Neural-network predictions for materials that may not exist.

| Formula | Space group | Functional | Conduction-band spin-splitting coefficient α [eV Å] |
|---|---|---|---|
| Ca(PF6)(BF4) | Pnma | ML-r²SCAN with spin–orbit coupling | 0.0000 |